# Surrogate-model predictions

When Mn2P4O13(010) surface (C2221, No. 20) (from the bulk band edges) is calculated with ML-HSE06, the ionisation energy is 10.05 eV.
We ran ML-r²SCAN+rVV10 on Sr3GeO (Pm-3m, No. 221) and found that its shear modulus is 43.8 GPa.